{"compound": "NaHf2(PO4)3", "space_group": "#167", "method": "ML-r2SCAN meta-GGA", "remark": "without LO-TO splitting", "highest Γ-point phonon frequency [1/cm]": 1227}
{"compound": "Sr2YMnO5", "space_group": "#5", "method": "ML-r2SCAN meta-GGA", "remark": "without LO-TO splitting", "highest Γ-point phonon frequency [1/cm]": 659}
{"compound": "TmZn3BAsN3", "space_group": "#8", "method": "ML-r2SCAN meta-GGA", "remark": "without LO-TO splitting", "highest Γ-point phonon frequency [1/cm]": 1436}
{"compound": "RbNdSe2", "space_group": "#166", "method": "ML-r2SCAN+rVV10", "remark": "without LO-TO splitting", "highest Γ-point phonon frequency [1/cm]": 173}
{"compound": "AgF", "space_group": "#62", "method": "ML-r2SCAN+rVV10", "remark": "without LO-TO splitting", "highest Γ-point phonon frequency [1/cm]": 305}
{"compound": "Mg2ZnAs2", "space_group": "#142", "method": "ML-r2SCAN meta-GGA", "remark": "without LO-TO splitting", "highest Γ-point phonon frequency [1/cm]": 310}
{"compound": "Ag2B2Te3S", "space_group": "#143", "method": "ML-r2SCAN meta-GGA", "remark": "without LO-TO splitting", "highest Γ-point phonon frequency [1/cm]": 667}
{"compound": "ZnSnAsP", "space_group": "R3m", "method": "ML-r2SCAN+rVV10", "remark": "without LO-TO splitting", "highest Γ-point phonon frequency [1/cm]": 336}
{"compound": "Mg4TcSn3O12", "space_group": "#109", "method": "ML-r2SCANh", "remark": "without LO-TO splitting", "highest Γ-point phonon frequency [1/cm]": 753}
{"compound": "Cd10Pt15S16O24", "space_group": "#1", "method": "ML-r2SCAN+U", "remark": "without LO-TO splitting", "highest Γ-point phonon frequency [1/cm]": 722}
{"compound": "PAsSe4", "space_group": "C2/m", "method": "ML-r2SCAN+rVV10", "remark": "without LO-TO splitting", "highest Γ-point phonon frequency [1/cm]": 401}
{"compound": "Y2Te3", "space_group": "#163", "method": "ML-r2SCAN+rVV10", "remark": "without LO-TO splitting", "highest Γ-point phonon frequency [1/cm]": 195}
{"compound": "Zn6Ga5SbSe16", "space_group": "#81", "method": "ML-r2SCAN+rVV10", "remark": "without LO-TO splitting", "highest Γ-point phonon frequency [1/cm]": 265}
{"compound": "Ti2TeO6", "space_group": "C2", "method": "ML-HSE06 hybrid DFT", "remark": "without LO-TO splitting", "highest Γ-point phonon frequency [1/cm]": 825}
{"compound": "InBiO3", "space_group": "#62", "method": "ML-r2SCANh", "remark": "without LO-TO splitting", "highest Γ-point phonon frequency [1/cm]": 595}
{"compound": "Y3Ti5Ag2Mo3O24", "space_group": "#160", "method": "ML-r2SCANh", "remark": "without LO-TO splitting", "highest Γ-point phonon frequency [1/cm]": 905}
{"compound": "ordered Ba0.5Ca0.5S", "space_group": "#26", "method": "ML-r2SCAN+rVV10", "remark": "without LO-TO splitting", "highest Γ-point phonon frequency [1/cm]": 290}
{"compound": "TlAtO3", "space_group": "#160", "method": "ML-r2SCAN meta-GGA", "remark": "without LO-TO splitting", "highest Γ-point phonon frequency [1/cm]": 621}
{"compound": "Ti2TcO6", "space_group": "#162", "method": "ML-r2SCAN meta-GGA", "remark": "without LO-TO splitting", "highest Γ-point phonon frequency [1/cm]": 735}
{"compound": "Ni3MnO5", "space_group": "C2/m", "method": "ML-r2SCAN meta-GGA", "remark": "without LO-TO splitting", "highest Γ-point phonon frequency [1/cm]": 655}
{"compound": "NiFeF4", "space_group": "#36", "method": "ML-PBEsol+U", "remark": "without LO-TO splitting", "highest Γ-point phonon frequency [1/cm]": 508}
{"compound": "ordered Cd0.75Zn0.25Te", "space_group": "#121", "method": "ML-HSEsol", "remark": "without LO-TO splitting", "highest Γ-point phonon frequency [1/cm]": 174}
{"compound": "Zr2PdSi3", "space_group": "Pmmn", "method": "ML-r2SCAN meta-GGA", "remark": "without LO-TO splitting", "highest Γ-point phonon frequency [1/cm]": 403}
{"compound": "YTaO4", "space_group": "#15", "method": "ML-r2SCANh", "remark": "without LO-TO splitting", "highest Γ-point phonon frequency [1/cm]": 822}